Surrogate-model predictions for materials that may not exist (not calculations):

Task: estimate the ML-r2SCAN with HSE06 band edges result for a magnesium dopant on an yttrium site in YF3 in Pnma, orthorhombic (under the most favorable growth conditions for the defect) (remark: further charges may be stable).
Answer: formation energy with Fermi level in mid gap -1.07 eV

Q: What does ML-r²SCAN give for Zn8Si18O41(BO3)2 in C2, monoclinic?
A: The electronic permittivity is 2.40.

Task: estimate the ML model of the study of a defect (r2SCAN, against HSE06's band edges) result for an interstitial copper atom in hafnon (HfSiO4) (remark: further charges may be stable).
Answer: defect's formation energy in mid-gap, under the growth that favours it 3.87 eV

Task: estimate the ML-r²SCAN result for LiCa4InAs4 in P21, monoclinic.
Answer: mean electron mass 0.54 electron masses

Task: estimate the ML-r2SCAN+rVV10 result for La2TeS2 in Immm, orthorhombic (remark: without LO-TO splitting).
Answer: top optical phonon 276 cm⁻¹

Q: What does ML-DD-RSH-CAM give for P on S's site in NbS3 in P21/c (remark: further charges may be stable)?
A: The transition level above valence band (0/-1) is 0.96 eV.

Q: What does ML-r²SCAN give for CuIr3Ga2Al2Te8 in P-4, tetragonal?
A: The mean lattice thermal conductivity with one isotope of each element at 300 K by the Boltzmann equation in r2SCAN is 7.2 W/(m K).

Q: What does ML-r²SCAN give for the Ba2CuFeO3Se(102) surface in P4/nmm, tetragonal?
A: The ionization potential is 2.96 eV.

Q: What does ML-r²SCAN give for ZnCuNiO3 in C2/c, monoclinic?
A: The mean electron mass is 3.0 electron masses.

Task: estimate the ML-r²SCAN result for a PtTi gate electrode on a-HfO2 (remark: a learned potential made the glass; this method failed a lab check).
Answer: effective work function 3.77 eV

Task: estimate the ML-r²SCAN result for one nickel and one platinum atom with their lattice sites swapped in Sc2NiPtO in P4/mmm, tetragonal (charge: 0).
Answer: energy to exchange two nearby atoms 1.08 eV

Q: What does ML-r²SCAN give for Y3PaInNi2Ru2 in P2/c?
A: The energy of formation is -0.46 eV per atom.

Task: estimate the ML-r2SCAN+rVV10 result for Pd5B2(100) on a Ti2Se(010) substrate (remark: this method failed a lab check).
Answer: work of separation 3.28 J/m²

Q: What does ML-HSE give for Sr5P3H in P63/mcm, hexagonal?
A: The predicted band gap is 1.43 eV.

Q: What does ML-r²SCAN give for MoCu2 in Pbcm, orthorhombic?
A: The resistivity at 300 K is 11.5 μΩ cm.

Q: What does ML-r2SCAN+rVV10 give for monolayer InSe on TiSe2?
A: The unrelaxed work of separation is 0.24 J/m².